tetragonal Ba2Sr3CaCo2F16 (I4/m, tetragonal) by ML-r2SCAN+U+rVV10 -> conduction-band effective mass 38 m_e
SrAu2O4(112)/cubic ZnS(110) junction by ML-r2SCAN+rVV10 with HSE06 band edges -> ΔEv (SrAu2O4 relative to ZnS) -0.52 eV
rhombohedral Mg2V4S9O3 (R3m, rhombohedral), (0001) surface plane by ML-DFT-r2SCAN -> ionisation energy 6.62 eV
Si2H2Se3 (P61), (10-10) surface, from the bulk band edges by ML-DFT-r2SCAN -> ionisation energy 6.24 eV
crystalline Nb3IrC4 on amorphous Al2O3 with 7 O/nm² between them by ML-DFT-r2SCAN (remark: a learned potential made the glass) -> unrelaxed W_sep 1.79 J/m^2
tetragonal Ni6AgAl (P4/mmm, tetragonal) by ML-DFT-r2SCAN -> estimated band gap 0.00 eV
cubic Mo3Ge (Pm-3n, cubic), (100) surface plane by ML-r2SCAN+rVV10 -> surface energy per unit area 2.81 J/m^2
Pt(110) on MgPdF6(0001) by ML-r2SCAN+rVV10 (remark: this method failed a lab check) -> W_sep 1.47 J/m^2
monolayer h-BN on Pd(100) by ML-r2SCAN+rVV10 with HSE06 band edges (remark: this method failed a lab check) -> Schottky barrier to the conduction band 2.88 eV
Co/InGaP2(001) Schottky contact by ML-DFT-r2SCAN -> interface energy 1.16 J/m^2
GaSb/Al0.75Ga0.25Sb on InP(001) by ML-HSE06 with spin–orbit coupling (remark: this method failed a lab check) -> ΔEc (Al0.75Ga0.25Sb relative to GaSb) -0.06 eV
monolayer PbI2 in contact with Cu(110) by ML-r2SCAN+rVV10 -> unrelaxed work of adhesion 0.52 J/m^2
monoclinic Cu2Ga2TeSe3 (C2, monoclinic), (101) surface plane by ML-DFT-r2SCAN -> surface energy per unit area 0.40 J/m^2
amorphous Fe87Ca13 oxynitride with 18% N by ML-r2SCAN+rVV10 (remark: a learned potential made the glass) -> mass per unit volume 4.88 g cm⁻³
gold (Au), dilute La impurity by ML-DFT-r2SCAN -> solution enthalpy referenced to the pure solute element -2.16 eV
cubic Sc12MoO20 (I23, cubic) by ML-DFT-r2SCAN -> estimated band gap 0.78 eV
glassy Ag16Si44S40 (at.%) by ML-DFT-r2SCAN (remark: a learned potential made the glass) -> ε(0) 12.7
monoclinic Cu2MgGeSeS3 (Cm, monoclinic) by ML-DFT-r2SCAN (remark: without LO-TO splitting) -> highest optical phonon frequency at Γ 378 cm⁻¹
monoclinic LaAgMgTeO6 (P21, monoclinic), (10-1) surface plane, from the bulk band edges by ML-DFT-r2SCAN -> ionisation energy 5.82 eV
monoclinic strontium orthosilicate (Sr2SiO4) (P21/m, monoclinic) by ML-DFT-r2SCAN -> estimated band gap 4.99 eV
glassy Hf0.65Sc0.22Ta0.13O0.782N0.782 by ML-r2SCAN with HSE06's shift (remark: a learned potential made the glass; this method failed a lab check) -> estimated optical gap E_opt from Tauc extrapolation 3.18 eV
crystalline Ti3AlC4–amorphous ZrO2 interface, interfacial oxygen 4.5 nm⁻² by ML-DFT-r2SCAN (remark: a learned potential made the glass) -> unrelaxed W_sep 4.31 J/m^2
Pt3Sn(111) in contact with paratellurite-structured TeO2(101) by ML-r2SCAN+rVV10 with HSE06 band edges -> Schottky barrier to the conduction band 1.89 eV
LuYMgSnO6 (P21) by ML-HSE06 with spin-orbit coupling where it matters, over all directions -> conduction-band effective mass 0.45 m_e